Calculated results with some random noise added

formula & case & method & remark & result \\
\hline
monoclinic HfO2 & H at an interstitial site paired with Nb occupying one Hf site at nearest-neighbour distance & approximate HSE06 & - & thermodynamic +2/+1 level above the valence band 3.75 eV \\
4H-SiC & Cl_C-Ga_Si pair & approximate HSE06 & - & E(+2/+1) − E_VBM 2.93 eV \\
Hf0.5Zr0.5O2 in hafnia's polar orthorhombic form, with Hf and Zr in alternate (001) planes & C_O-F_O complex & approximate HSE06 & the host may rearrange around C_O–F_O(+5) & (+5/+3) level measured from the valence band maximum 2.51 eV \\
monoclinic ZrO2 & Mg_Zr-Y_Zr pair & approximate HSE06 & - & thermodynamic charge transition level (-1/-3) from the valence band 1.4 eV \\
corundum (Al2O3) & Y_Al-O_i complex & approximate HSE06 & Y_Al–O_i(-2) is lower with its parts further apart & 0/-2 ionization level above the VBM 4.53 eV \\